Estimated by a model fitted to DFT

4H-SiC, Be-on-Si substitution next to a Pt-on-C substitution (BeSi–PtC); ML-predicted hybrid DFT (HSE06) (remark: shallow levels aren't counted); transition level above valence band (+1/0): 0.85 eV